ML estimates for materials that may not exist (not first-principles results).

Calculations on the AlAs/In<sub>0.9375</sub>Al<sub>0.0625</sub>As heterojunction, strained to GaAs (001) with ML-HSE06 + spin-orbit coupling (remark: this method failed a lab check) yield a conduction band offset (second layer relative to the first layer) of -0.65 eV.
Calculations on the AlSb/In<sub>0.125</sub>Ga<sub>0.875</sub>Sb heterojunction, strained to GaSb (001) with ML-HSE06 + spin-orbit coupling (remark: this method failed a lab check) yield a conduction band offset (second layer relative to the first layer) of -0.52 eV.
Calculations on the In<sub>0.4375</sub>Ga<sub>0.5625</sub>Sb/In<sub>0.1875</sub>Al<sub>0.8125</sub>As<sub>0.8125</sub>Sb<sub>0.1875</sub> heterojunction, strained to InP (001) with ML-HSE06 + spin-orbit coupling (remark: this method failed a lab check) yield a conduction band offset (second layer relative to the first layer) of 0.21 eV.
With ML-HSE06 + spin-orbit coupling, we obtain for Zn0.1875Cd0.8125S0.9375Se0.0625/InAs on InP(001) (remark: this method failed a lab check) a conduction band offset (second layer relative to the first layer) of -0.38 eV.
Calculations on the Hg<sub>0.375</sub>Cd<sub>0.625</sub>Te/Zn<sub>0.3125</sub>Mg<sub>0.6875</sub>Te heterojunction, strained to Hg<sub>0.25</sub>Mg<sub>0.75</sub>Te (001) with ML-HSE06 + spin-orbit coupling (remark: this method failed a lab check) yield a conduction band offset (second layer relative to the first layer) of 1.24 eV.
With ML-HSE06 + spin-orbit coupling, we obtain for the Ge/Si<sub>0.125</sub>Ge<sub>0.875</sub> heterojunction, strained to Si<sub>0.5</sub>Ge<sub>0.5</sub> (001) (remark: this method failed a lab check) a conduction band offset (second layer relative to the first layer) of -0.03 eV.
With ML-HSE06 + spin-orbit coupling, we obtain for the InAs<sub>0.25</sub>P<sub>0.75</sub>/Al<sub>0.0625</sub>Ga<sub>0.9375</sub>Sb heterojunction, strained to InP (001) (remark: this method failed a lab check) a conduction band offset (second layer relative to the first layer) of 0.67 eV.
Calculations on the InAs<sub>0.375</sub>P<sub>0.625</sub>/In<sub>0.25</sub>Al<sub>0.75</sub>As<sub>0.5</sub>Sb<sub>0.5</sub> heterojunction, strained to Al<sub>0.625</sub>Ga<sub>0.375</sub>Sb (001) with ML-HSE06 + spin-orbit coupling (remark: this method failed a lab check) yield a conduction band offset (second layer relative to the first layer) of 0.89 eV.
Calculations on the Zn<sub>0.125</sub>Cd<sub>0.8125</sub>Mg<sub>0.0625</sub>Te/Cd<sub>0.3125</sub>Mg<sub>0.6875</sub>Te heterojunction, strained to CdTe (110) with ML-HSE06 + spin-orbit coupling (remark: this method failed a lab check) yield a conduction band offset (second layer relative to the first layer) of 0.54 eV.
Calculations on In0.5Al0.5As/Hg0.3125Zn0.6875S0.5625Se0.4375 on Si0.75Ge0.25(001) with ML-HSE06 + spin-orbit coupling (remark: this method failed a lab check) yield a conduction band offset (second layer relative to the first layer) of -0.58 eV.
Calculations on In0.0625Al0.8125Ga0.125N/GaN on Al0.1875Ga0.8125N(0001) with ML-HSE06 + spin-orbit coupling (remark: this method failed a lab check) yield a conduction band offset (second layer relative to the first layer) of -0.79 eV.
Calculations on the GaSb/In<sub>0.4375</sub>Al<sub>0.5625</sub>As<sub>0.9375</sub>Sb<sub>0.0625</sub> heterojunction, strained to InAs (001) with ML-HSE06 + spin-orbit coupling (remark: this method failed a lab check) yield a conduction band offset (second layer relative to the first layer) of -0.28 eV.
Calculations on the Al<sub>0.375</sub>Ga<sub>0.625</sub>As<sub>0.4375</sub>P<sub>0.5625</sub>/AlAs<sub>0.9375</sub>Sb<sub>0.0625</sub> heterojunction, strained to InP (001) with ML-HSE06 + spin-orbit coupling (remark: this method failed a lab check) yield a conduction band offset (second layer relative to the first layer) of 0.10 eV.
Calculations on the Zn<sub>0.125</sub>Cd<sub>0.875</sub>Se/Cd<sub>0.4375</sub>Mg<sub>0.5625</sub>Se heterojunction, strained to InP (001) with ML-HSE06 + spin-orbit coupling (remark: this method failed a lab check) yield a conduction band offset (second layer relative to the first layer) of 0.60 eV.
Calculations on the AlAs/Ge<sub>0.9375</sub>Sn<sub>0.0625</sub> heterojunction, strained to GaP<sub>0.375</sub>Sb<sub>0.625</sub> (001) with ML-HSE06 + spin-orbit coupling (remark: this method failed a lab check) yield a conduction band offset (second layer relative to the first layer) of -0.33 eV.
With ML-HSE06 + spin-orbit coupling, we obtain for the Al<sub>0.5625</sub>Ga<sub>0.4375</sub>As<sub>0.4375</sub>Sb<sub>0.5625</sub>/GaAs<sub>0.8125</sub>P<sub>0.1875</sub> heterojunction, strained to In<sub>0.375</sub>Al<sub>0.625</sub>As (001) (remark: this method failed a lab check) a conduction band offset (second layer relative to the first layer) of -0.59 eV.